Estimated by a model fitted to DFT

- C54 TiSi2, Pd substituting Si and migrating via a Si vacancy: surrogate r2SCAN migration energy 1.24 eV